CoAl(110) on TiO2(100) (rutile structure) | ML-r²SCAN+rVV10 (remark: this method failed a lab check) | interfacial work of separation 1.1 J/m^2
IrO2(110) (rutile type) covered by In(101) | ML-r²SCAN+rVV10 (remark: this method failed a lab check) | interfacial work of separation 2.4 J/m^2
Sr(111) on Si-ended La2SiO5(010) (X1 oxyorthosilicate structure) | ML-r²SCAN+rVV10 (remark: this method failed a lab check) | interfacial work of separation 0.9 J/m^2
Ta-terminated TaN(10−12) (tungsten carbide structure) covered by Pd(111) | ML-r²SCAN+rVV10 (remark: this method failed a lab check) | interfacial work of separation 4.9 J/m^2
RuSi(110) (caesium chloride type) covered by V(110) | ML-r²SCAN+rVV10 (remark: this method failed a lab check) | interfacial work of separation 4.9 J/m^2
ThO2(111) (fluorite type) covered by Ru(0001) | ML-r²SCAN+rVV10 (remark: this method failed a lab check) | interfacial work of separation 1.4 J/m^2
Ta2O5(100) (B-type pentoxide type) covered by Au(111) | ML-r²SCAN+rVV10 (remark: this method failed a lab check) | interfacial work of separation 0.6 J/m^2
Al3Sc(111) on TeO2(101) (paratellurite structure) | ML-r²SCAN+rVV10 (remark: this method failed a lab check) | interfacial work of separation 2.8 J/m^2
CaO(001) (rock salt type) covered by CuAu(101) | ML-r²SCAN+rVV10 (remark: this method failed a lab check) | interfacial work of separation 0.9 J/m^2
NaTaO3(001) (orthorhombic perovskite type) covered by Sr(001) | ML-r²SCAN+rVV10 (remark: this method failed a lab check) | interfacial work of separation 1.3 J/m^2
Y2SiO5(−111) (X2 oxyorthosilicate type) covered by TiN(001) | ML-r²SCAN+rVV10 (remark: this method failed a lab check) | interfacial work of separation 1.2 J/m^2
V-terminated SrVO3(001) (cubic perovskite type) covered by RuAl(110) | ML-r²SCAN+rVV10 (remark: this method failed a lab check) | interfacial work of separation 2.2 J/m^2
Mo2N(101) (anti-anatase type) covered by Ag(111) | ML-r²SCAN+rVV10 (remark: this method failed a lab check) | interfacial work of separation 2.1 J/m^2
ZrO2-terminated BaZrO3(001) (cubic perovskite type) covered by Pd(111) | ML-r²SCAN+rVV10 (remark: this method failed a lab check) | interfacial work of separation 1.4 J/m^2
RuO2(110) (rutile type) covered by Sc(0001) | ML-r²SCAN+rVV10 (remark: this method failed a lab check) | interfacial work of separation 5.8 J/m^2
Pb(001) on Ti2N(110) (anti-rutile structure) | ML-r²SCAN+rVV10 (remark: this method failed a lab check) | interfacial work of separation 2.2 J/m^2